Approximate values from a learned model for real and hypothetical materials.

monoclinic Y₅S₂ (space group C2/c); ML-r2SCAN+rVV10; bulk modulus B_0: 61 GPa
NiCr3O5 (space group C2/m); ML-r2SCAN+U+rVV10; ΔH_f: -2.0 eV atom⁻¹
orthorhombic Al₅P₃S₃ (space group Pmm2); ML-DFT (r2SCAN); high-frequency relative permittivity: 5.8
SrCa6O(PO4)4 (space group R-3m); ML-GW (G0W0@r2SCAN); estimated energy gap: 7.4 eV
tetragonal Sr₄MgAl₈O₁₇ (space group P4/nmm); ML-r2SCAN+U; estimated energy gap: 4.4 eV
In₃Mn–amorphous ZrO₂ interface, with 4.5 O/nm² at the interface; ML-DFT (r2SCAN) (remark: a learned potential made the glass); rigid work of separation: 2.3 J/m2
monoclinic Ag₂CdSiSe₂S₂ (space group C2), Sr_Ag; ML-hybrid DFT (HSE06) (remark: further charges may be stable); ε(+1/0) − E_v: 1.7 eV
monoclinic Al₄ZnCuSbTe₆ (space group Cm); ML-r2SCAN+rVV10; valence-band hole effective mass: 0.6 m_e
Cr(110) on ScPO4(100) (zircon structure); ML-r2SCAN+rVV10 (remark: this method failed a lab check); reversible work per unit area to separate the interface into two free surfaces: 1.1 J/m2
a-C-B-Si (32 at.% B and 6 at.% Si, balance C, density 2.836 g/cm³); ML-r2SCAN+rVV10 (remark: a learned potential made the glass); formation energy: 0.5 eV atom⁻¹
orthorhombic Rb₂Li₆MnFe₃Si₄S₁₆ (space group Pmn2₁); ML-DFT (r2SCAN); mean linear CTE at room temperature: 18 10⁻⁶/K
Mn2Ga4Te3Se2S3 (space group P1); ML-DFT (r2SCAN); electron effective mass m*: 1.0 m_e